{"compound": "Mo2V2Tm2Cs6O17", "space_group": "P2_1/c, no. 14", "method": "ML-r²SCAN+U", "remark": "without LO-TO splitting", "highest Γ-point phonon frequency [cm^-1]": 970}
{"compound": "AlCs9O4", "space_group": "I4/mcm, no. 140", "system": "(100) surface plane", "method": "ML-r²SCAN+rVV10", "surface formation energy [J m⁻²]": 0.11}
{"compound": "Au2CuF12", "space_group": "C2/c, no. 15", "method": "ML-r2SCAN", "effective mass of electrons [m₀]": 7.3}
{"compound": "crystalline Hf3TiC4 on top of a-Al2O3, with 4.5 O/nm² at the interface", "method": "ML-r2SCAN", "remark": "a learned potential made the glass; this method failed a lab check", "effective metal work function [eV]": 3.65}